Rough figures, taken from calculations and perturbed at random

| formula | space group | system | functional | remark | result |
|---|---|---|---|---|---|
| monoclinic HfO2 | P21/c | Sr on Hf's site next to interstitial H | approximate HSE | the host may rearrange around Sr_Hf(0) | association energy for neutral pair from neutral constituents (positive = bound) 4.78 eV |
| 4H-silicon carbide | P6_3mc | Sc–As complex (Sc_Si–As_Si) | approximate HSE | - | (+1/0) defect level below the bottom of the conduction band 2.63 eV |